Learned estimates of DFT results for known or invented materials (not first-principles results)

Crystal  Symmetry  System  Method  Remark  Result
NbAgSe2  P6_3/mmc  -  ML-DFT-r2SCAN  -  R at λ = 550 nm 33.3 %
Mn2Sb15Rh3W7  Fd-3m  -  ML-DFT-r2SCAN  -  universal anisotropy index A^U 0.108
Mg4Te3Se  R3m  -  ML-DFT-HSE06  -  volume per atom 32.1 Å3/atom
CaSrGe4  F-43m  neutral point defect V_Ge, Ge-rich  ML-DFT-r2SCAN  -  unrelaxed defect formation energy 0.81 eV
Al8Ir3Er3  Immm  -  ML-DFT-r2SCAN  -  C66 77.2 GPa
Ge2Mn2Bi3  Cmcm  -  ML-r²SCAN+rVV10  -  R at λ = 650 nm 62.4 %
Au(100)/K2PtCl6(110)  -  -  ML-r²SCAN+rVV10 with HSE06 band edges  this method failed a lab check  Schottky barrier height for holes 2.56 eV
Mg5P8N12  P-1  -  ML-DFT-r2SCAN  -  ∂Eg/∂p 11 meV/GPa
Cu2Br13  P-1  at 300 K  ML-r²SCAN+rVV10  -  lattice component of thermal diffusivity 0.334 mm²/s
Ag3Sc4Ge  P4/mmm  -  ML-DFT-r2SCAN  -  θD 295 K
Y2Al2Ga2BPt2  C2/m  -  ML-DFT-r2SCAN  -  bulk modulus of elasticity 116 GPa
TiAl2 on InAlP2(001)  -  -  ML-r²SCAN with HSE06 band edges  this method failed a lab check  Schottky barrier height for holes 1.30 eV